These calculated values have been blurred a little, so none is exact

approximate HSE06 predicts that the +1 state of Au in interstitial configuration in ZnSe (zinc-blende) has a long-range migration barrier (in all three dimensions) of 0.1 eV.

approximate HSE06 predicts that a hafnium vacancy beside silicon at a hafnium site in HfO2 (Pca21) (remark: Si_Hf–v_Hf(-4) may not be converged; v_Hf(-4) may not be converged; v_Hf can rearrange into a lower defect) has a complex binding energy with E_F at mid-gap of 1.58 eV.

approximate HSE06 predicts that beryllium at a silicon site paired with chlorine at a carbon site in 4H-SiC (P63mc) has a pair binding energy (Be_Si(-2) + Cl_C(+3) → Be_Si–Cl_C(+1)) of 4.88 eV.

approximate HSE06 predicts that Al on the Hf sublattice paired with W occupying one Hf site at nearest-neighbour distance in Hf0.5Zr0.5O2 in hafnia's polar orthorhombic form, with Hf and Zr in alternate (001) planes has a binding energy (positive if they attract) (Al_Hf(-1) + W_Hf(+2) → Al_Hf–W_Hf(+1)) of 0.41 eV.

approximate HSE06 predicts that a complex of a S atom occupying a N site and Y on the Al site in wurtzite AlN has a binding energy (positive if they attract) (between neutral defects) of -0.22 eV.

approximate HSE06 predicts that the Hf_Zr substitutional defect as a nearest neighbour of substitutional Ca on the Zr site in monoclinic ZrO2 (remark: the host may rearrange around Ca_Zr–Hf_Zr(0)) has a transition level above valence band (0/-2) of 0.95 eV.

approximate HSE06 gives a missing O atom beside Zr at a Si site in α-quartz SiO2 (remark: Zr_Si–v_O(+2) may not be converged) a position of the +2/0 level above the VBM of 3.02 eV.

approximate HSE06 predicts that a complex of a Cd atom occupying a Ga site and Ge on the Ga site in hexagonal GaN has a binding energy (attraction positive) for Cd_Ga(0) + Ge_Ga(+1) → Cd_Ga–Ge_Ga(+1) of 0.92 eV.

approximate HSE06 gives the Br interstitial [+1] in MoS2 (P63/mmc) (bulk 2H) (remark: The test that the top is a first-order saddle didn't settle) a hopping barrier for long-range diffusion (within the (0 0 1) plane) of 0.33 eV.

approximate HSE06 predicts that Al at a site normally held by Si paired with C substituting for N at nearest-neighbour distance in β-Si3N4 has a binding energy of the complex formed via Al_Si(0) + C_N(+1) → Al_Si–C_N(+1) of 0.13 eV.

approximate HSE06 gives the F_O substitutional defect and Be substituting for Ga on neighbouring sites in β-Ga2O3 a transition level above valence band (+1/0) of 0.6 eV.

approximate r2SCAN gives Sb atom at an interstitial site [+1] in LaAlO3 (R-3c) (rhombohedral) (remark: r2SCAN's barrier changed by -0.58 eV from the smaller supercell to the larger, so it may not be converged in the cell's size; The lowest form's or the saddle's largest moves, in the smaller cell and then in HSE06, add up to over 0.8 Å, so HSE06's value is less sure) a migration barrier (in all three dimensions) of 1.53 eV.

approximate HSE06 predicts that N occupying one O site and the Al monovacancy on neighbouring sites in θ-Al2O3 (remark: N_O–v_Al(-3) may not be converged; N_O–v_Al can rearrange into a lower defect; v_Al(-3) may not be converged) has a binding energy (positive if they attract) (N_O(0) + v_Al(-3) → N_O–v_Al(-3)) of -0.24 eV.

approximate HSE06 gives P on Se's site next to a vacancy of Se in bulk 2H-WSe2 an energy released by the reaction P_Se(0) + v_Se(0) → P_Se–v_Se(0) of 0.29 eV.

approximate HSE06 gives a single H interstitial with Si substituting for Sc as its nearest neighbour in cubic Sc2O3 (Ia-3) a E(+2/0) − E_VBM of 3.75 eV.

approximate HSE06 predicts that the nearest-neighbour pair of one H atom in an interstitial position and the S_Ge substitutional defect in diamond-cubic Ge (Fd-3m) has a complex binding energy with E_F at mid-gap of 1.57 eV.

approximate HSE06 predicts that the nearest-neighbour pair of the C_i defect and the C interstitial in silicon (remark: at or just beyond a band edge in HSE06) has a +1/0 ionization level above the VBM of -0.14 eV.

approximate HSE06 predicts that the N_O-V_Zn complex in InGaZnO4 (P2/m) (an ordered alloy) (remark: N_O–v_Zn(-3) can rearrange into a lower defect; N_O–v_Zn can rearrange into a lower defect; at or just beyond a band edge in HSE06) has a transition level above valence band (-2/-3) of 3.19 eV.

approximate HSE06 predicts that O substituting for P with a vacancy left by a missing P atom as its nearest neighbour in zinc-blende InP (remark: the host may rearrange around O_P–v_P(+2)) has a binding energy (positive if they attract) (O_P(+1) + v_P(+1) → O_P–v_P(+2)) of 0.52 eV.

approximate HSE06 predicts that the Mg_B-V_N pair in bulk hexagonal BN has a position of the -1/-2 level above the VBM of 5.21 eV.